Properties predicted by machine learning for materials that may not exist.

non-crystalline Si0.5Al0.31Y0.19O1.75 by ML-r2SCAN+rVV10 (remark: a learned potential made the glass) → density 3.1 g/cc
francium sodium silver hydride Fr3Na9Ag4H20 (space group No. 5) by ML-r2SCAN meta-GGA → mh* 2.1 m_e
BeTe (space group F-43m), Be migration by the interstitial mechanism, charge: 2, path: the easiest by ML-r2SCAN on a learned potential's paths → diffusion barrier 0.3 eV
arsenic in gold at 600 K by ML-r2SCAN meta-GGA → ΔG_seg at grain boundaries -0.4 eV
Ca4CdSe4S (space group No. 44) by ML-r2SCAN meta-GGA → ΔEf -2.0 eV per atom
HfH2P2O6 (space group No. 164) by ML-r2SCAN meta-GGA → mh* 2.1 m_e
K3SbTe4 (space group No. 62), (0 2 1) slab by ML-r2SCAN+rVV10 → surface formation energy 0.3 J/m²
TiNi8 (space group I4/mmm) by ML-r2SCAN meta-GGA → predicted energy band gap 0.0 eV
C16H15NO4S (space group No. 2), sulfur diffusion via vacancies, ion charge: 2, path: the easiest by ML-r2SCAN on a learned potential's paths → diffusion barrier 1.7 eV
InZnPTe (space group No. 156) by ML-r2SCAN+rVV10 → conduction-band effective mass 0.09 m_e
intermetallic RbHg (space group No. 227), (1 1 1) slab by ML-r2SCAN meta-GGA → electron work function 1.8 eV
CaPoO3 (space group No. 33) by ML-r2SCAN meta-GGA → mh* 2.9 m_e
manganese germanide MnGe3 (space group No. 115), germanium diffusion via vacancies, path: the easiest by ML-r2SCAN on a learned potential's paths → diffusion barrier 0.3 eV
Sc2Si2O7 (space group No. 227), P_i center by an ML model of the study of a defect (r2SCAN, against HSE06's band edges) (remark: further charges may be stable) → formation energy of the defect with the Fermi level at mid-gap, under growth conditions that favour it 7.1 eV
FrEu(BF4)3 (space group R-3), (01-12) surface by ML-r2SCAN meta-GGA → surface formation energy 0.2 J/m²
I41/amd CaCrO4(101) on Ibam SiS2(010) by ML-r2SCAN+rVV10 with HSE06 band edges → VBO (CaCrO4 − SiS2) 0.0 eV